Surrogate-model predictions

According to estimated r²SCAN+rVV10, P63mc BeO(10-10) on P4/nmm LaCuOSe(100) has an interfacial work of separation of 1.04 J/m^2.
At the estimated r²SCAN+rVV10 level, a film of cubic PdAs2(110) on hexagonal Zr(0001) shows an interfacial work of separation of 3.4 J/m^2.
At the estimated r²SCAN+rVV10 level, a film of cubic Ag(110) on cubic Cu15Si4(110) shows an interfacial work of separation of 2.44 J/m^2.
According to estimated r²SCAN+rVV10, a film of orthorhombic NiSi(011) on orthorhombic Cu3Ge(100) has an interfacial work of separation of 2.36 J/m^2.
According to estimated r²SCAN+rVV10, Fm-3m Co(100) on F-43m InP(110) (remark: this method failed a lab check: work of separation) has an interfacial work of separation of 2.49 J/m^2.
According to estimated r²SCAN+rVV10, P63/mmc Tl(10-10) on I41/amd TbPO4(110) (remark: this method failed a lab check: work of separation) has an interfacial work of separation of 0.45 J/m^2.
At the estimated r²SCAN+rVV10 level, a film of tetragonal MnIr(101) on cubic AgI(100) (remark: this method failed a lab check: work of separation) shows an interfacial work of separation of 1.24 J/m^2.
At the estimated r²SCAN+rVV10 level, a film of cubic LaPb3(111) on monoclinic Pt6Si5(001) shows an interfacial work of separation of 2.44 J/m^2.